Machine-learning estimates.

1. ScPd2Ga on AlGaN2 (0001): ML-r²SCAN with HSE06 band edges (remark: this method failed a lab check) Schottky barrier height for electrons 1.8 eV
2. hexagonal NbN (10-10)/AlAsO4 (01-12): ML-r²SCAN+rVV10 (remark: this method failed a lab check) ideal work of separation 1.0 J/m2
3. a-Zn-Al-Ga-Si-O (cation ratio Zn:Al:Ga:Si = 27:25:25:23): ML-r²SCAN with HSE06's shift (remark: a learned potential made the glass; this method failed a lab check) predicted optical band gap (Tauc) 4.0 eV
4. Ni-B-Co-Zr amorphous alloy (17 at.% B, 13 at.% Co and 9 at.% Zr, balance Ni): ML-r2SCAN meta-GGA (remark: a learned potential made the glass; the modulus is about 15% above a fully relaxed glass's) Young's modulus (Y) 137 GPa
5. zinc aluminum sulfide (ZnAl2S4) (P-42m, No. 111), (102) slab: an ML model of the study of adsorption in HSE06 (starting from r²SCAN+rVV10's structures) CO adsorption energy (HSE06) -0.6 eV
6. β-Al0.75Ga1.25O3/β-Al0.5In0.25Ga1.25O3 on β-Al0.75In0.25GaO3(001): an ML model of a dielectric-dependent hybrid with spin–orbit coupling (remark: this method failed a lab check) valence-band edge of β-Al0.75Ga1.25O3 above that of β-Al0.5In0.25Ga1.25O3 -0.1 eV
7. W-Ni-Al amorphous alloy (25 at.% Ni and 24 at.% Al, balance W): ML-r2SCAN meta-GGA (remark: a learned potential made the glass) formation energy E_f 0.1 eV/atom
8. intermetallic MnNi6Cu (Fm-3m, No. 225): ML-r2SCAN meta-GGA ΔHf -0.1 eV/atom
9. titanium gold nitride Ti3AuN (Pm-3m, No. 221), (100) slab: ML-r2SCAN meta-GGA O adsorption energy (r2SCAN) -3.3 eV
10. Rb2UBr5F (Cm), (001) surface, from the bulk band edges: ML-r²SCAN+U VBM depth below vacuum 5.8 eV
11. calcium cobalt silicide CaCoSi (P4/nmm, No. 129): ML-r²SCAN+rVV10 ħω_p 3.6 eV
12. two-layer TiGeSe4: ML-r²SCAN+rVV10 (remark: this method failed a lab check) W_sep 0.32 J/m2